Machine-learning estimates, not calculations

2H-MoS2, niobium substituting for molybdenum next to zinc on the molybdenum site
functional: surrogate HSE06
remark: shallow levels aren't counted
(-1/-2) level measured from the valence band maximum: 0.72 eV

BeO (space group P63mc), Ti migration by the interstitial mechanism, wurtzite, charge +2
functional: surrogate HSE06
diffusion barrier: 1.28 eV

bulk hexagonal BN, Ta_B substitutional defect as a nearest neighbour of substitutional O on the N site
functional: ML-HSE06
remark: shallow levels aren't counted
ε(+1/0) referenced to the valence band edge: 3.59 eV

monoclinic HfO2, Sc substituting for Hf directly beside N at a site normally held by O
functional: ML-predicted HSE06
remark: shallow levels aren't counted
+5/+4 ionization level above the VBM: 0.36 eV

HfZrO4 (space group Pc), single Li interstitial next to Cu at a site normally held by Zr, an ordered alloy
functional: ML-estimated HSE06
binding energy of the +2 complex: 0.55 eV

beta-Ga2O3 (space group C2/m), Al_Ga-N_O pair
functional: ML-HSE06
remark: shallow levels aren't counted
0/-1 thermodynamic level below the CBM: 1.67 eV

crystalline InGaZnO4, with Ga and Zn ordered in rows, Re on the Zn site next to a Zn vacancy
functional: surrogate HSE06
binding energy (positive if they attract) (between neutral defects): 5.13 eV

4H-SiC, 1NN complex of F at a site normally held by C with substitutional F on the C site
functional: ML-predicted HSE06
remark: shallow levels aren't counted
ε(0/-1) above the valence band maximum: 3.11 eV

diamond (C), nearest-neighbor pair of Si in place of one C atom and Sb on the C site
functional: estimated HSE06
energy gain upon Sb_C(+1) + Si_C(0) + h⁺ → Sb_C–Si_C(+2): -2.53 eV

GaP, interstitial S atoms with charge -2, zinc-blende
functional: surrogate r2SCAN
hopping barrier for long-range diffusion: 1.14 eV

rutile TiO2, Ba substituting for Ti as a nearest neighbour of Sn at a site normally held by Ti
functional: ML-HSE06
remark: shallow levels aren't counted
CBM-referenced depth of ε(+1/0): 3.01 eV

wurtzite AlN (space group P63mc), C on Al's site next to a vacancy of N
functional: estimated HSE06
binding energy for E_F pinned at the valence band's top: 0.65 eV

C-type Sc2O3, N on O's site next to interstitial Ni
functional: ML-HSE06
remark: shallow levels aren't counted
transition level above valence band (+3/+2): 1.24 eV

HfSiO4, interstitial Ar atoms in the 0 charge state, zircon-type
functional: ML-estimated r2SCAN
migration barrier: 0.15 eV

monoclinic ZrO2, Se on O's site next to interstitial O
functional: ML-predicted HSE06
remark: shallow levels aren't counted
transition level above valence band (+2/0): 1.98 eV

beta-Si3N4 (space group P63/m), first-neighbour pair formed by a single Si atom replacing N and Sc substituting for Si
functional: estimated HSE06
E_B (neutral): 3.65 eV